# Surrogate-model predictions for possibly hypothetical materials

ML-DFT-HSE06 gives Fr2TlGaF6 (Fm-3m) a predicted band gap of 6.11 eV.
ML-r²SCAN+rVV10 gives the (1-21) surface of triclinic C5H7N3OS (P-1) a specific surface energy of 0.17 J m-2.
ML-DFT-r2SCAN gives Zr5Si3 on GaN(0001) an interfacial energy σ of 0.42 J m-2.
ML-r²SCAN+rVV10 predicts that Fd-3m YNi2(110) on Pbcn BiVO4(010) (remark: this method failed a lab check) has a work of interfacial separation of 2.57 J m-2.
ML-r²SCAN+rVV10 gives the (100) surface of orthorhombic BaCaBi3 (Pnna) an electron work function of 3.58 eV.
ML-r²SCAN+rVV10 predicts that R-3m Ca2AsI(10-14) on F-43m GaP(110) (remark: this method failed a lab check) has a work of interfacial separation of 0.60 J m-2.
ML-DFT-r2SCAN predicts that the (010) surface of orthorhombic BaSbF5 (Pbcm) has an ionization potential of 7.17 eV.
ML-r²SCAN+rVV10 predicts that Sb(01-12)/ML SnO has an unrelaxed work of separation W_sep of 0.30 J m-2.